Estimates from a network trained on simulations for real and hypothetical materials (not simulated directly)

[ML-r²SCAN] PtBi/H-terminated diamond(001) Schottky junction: interface energy = 0.77 J/m²
[ML-r²SCAN] YNi/GaSb(001) Schottky junction: interface energy = -0.87 J/m²
[ML-r²SCAN] MoNi₃/Ge(111) Schottky junction: interface energy = 0.44 J/m²
[ML-r²SCAN] Ta₃B₄/H-terminated diamond(111) Schottky junction: interface energy = 1.82 J/m²
[ML-r²SCAN] Zr₅Ge₃/Si(001) Schottky junction, with interfacial As: interface energy = 0.45 J/m²
[ML-r²SCAN] Hf₅Si₃/AlP(001) Schottky junction: interface energy = 0.68 J/m²
[ML-r²SCAN] TiGe₂/β-Ga₂O₃(100) Schottky junction: interface energy = -1.18 J/m²
[ML-r²SCAN] Mg₂Er/Ga₂AsP(001) Schottky junction: interface energy = -1.18 J/m²
[ML-r²SCAN] WC on AlGaSb2(001): interface energy = 2.42 J/m²
[ML-r²SCAN] Rh on O-terminated diamond(110): interface energy = 2.70 J/m²
[ML-r²SCAN] Ca₅Ge₃/c-BN(001) Schottky junction: interface energy = 3.30 J/m²
[ML-r²SCAN] Ti₂AlN/β-Ga₂O₃(001) Schottky junction: interface energy = -3.27 J/m²
[ML-r²SCAN] ZrRu₂/Ga₂AsP(110) Schottky junction: interface energy = 0.31 J/m²
[ML-r²SCAN] RhSn₂/InGaAs₂(001) Schottky junction: interface energy = 0.85 J/m²
[ML-r²SCAN] Ti₃Cu₄/AlGaN₂(0001) Schottky junction: interface energy = -0.37 J/m²
[ML-r²SCAN] VPd₂/ZnSe(001) Schottky junction: interface energy = 0.83 J/m²